Neural-network predictions for real and hypothetical materials (not simulated directly):

ML-r²SCAN+rVV10 run on tetragonal CaZnCu (P4/nmm) finished: ρ_calc = 4.67 g cm⁻³
ML-r²SCAN run on monoclinic HfMgZrZnO6 (C2), at 300 kelvin finished: median mean free path Λ of thermal energy carriers = 54 nm
ML-r²SCAN+U+rVV10 run on orthorhombic ZrO(NO3)2 (Fdd2) finished: mean atomic volume = 14.0 Å³/atom
ML-r²SCAN+rVV10 run on lutetium tantalate (010) (P2/c) with a zirconium(0001) (P63/mmc) overlayer finished: potential step due to the interface dipole = 0.33 eV